Calculated results with some random noise added

Task: estimate the approximate HSE06 result for P on Si's site next to interstitial C in 4H-SiC.
Answer: position of the +1/0 level above the VBM 1.32 eV

Task: estimate the approximate HSE06 result for N on O's site next to Sc on Hf's site in HfZrO4 [Pc] (an ordered alloy).
Answer: +3/+2 thermodynamic level (from VBM) 2.07 eV

Task: estimate the approximate HSE06 result for a Ca atom occupying a Ga site next to substitutional P on the N sublattice in wurtzite GaN [P63mc] (remark: Ca_Ga–P_N can rearrange into a lower defect).
Answer: +1/0 charge-state transition energy above the VBM 0.9 eV

Q: What does approximate HSE06 give for the Ba_Hf-Ca_Hf complex in monoclinic HfO2 [P21/c] (remark: the host may rearrange around Ba_Hf–Ca_Hf(0); the host may rearrange around Ba_Hf–Ca_Hf(-2))?
A: The transition level above valence band (0/-2) is 1.1 eV.

Q: What does approximate HSE06 give for a H atom at an interstitial site paired with an O_i interstitial in beta-Ga2O3?
A: The thermodynamic +2/+1 level above the valence band is 1.2 eV.

Task: estimate the approximate HSE06 result for the B-on-N substitution as a nearest neighbour of Al at a site normally held by B in h-BN (remark: Al_B–B_N(+4) may not be converged; Al_B–B_N(+3) may not be converged).
Answer: +4/+3 level relative to the VBM -0.1 eV

Task: estimate the approximate HSE06 result for a nearest-neighbor pair of a hydrogen atom at an interstitial site and a hydrogen interstitial in hafnon, HfSiO4.
Answer: transition level above valence band (0/-2) 5.93 eV

Task: estimate the approximate HSE06 result for C occupying one O site and C occupying one O site side by side in bixbyite In2O3 [Ia-3] (remark: a level of C_O–C_O may be missing).
Answer: +4/+2 thermodynamic level (from VBM) 1.83 eV